Machine-learning estimates, not calculations

Ca3VN3(100) covered by Mo3Ge(100) / ML-estimated r2SCAN+rVV10 (remark: this method failed a lab check: work of separation) / work of separation 1.85 J/m²
Ni(111) deposited on BiOCl(001) (matlockite structure) / ML-estimated r2SCAN+rVV10 (remark: this method failed a lab check: a work of adhesion's change between two substrates) / work of separation 0.52 J/m²